Surrogate-model predictions

monoclinic hafnia (No. 14), O–Ba defect pair (O<sub>i</sub>–Ba<sub>Hf</sub>) by estimated HSE06 hybrid DFT (remark: shallow levels aren't counted) → charge-state transition level (+1/0) referenced to the VBM 0.84 eV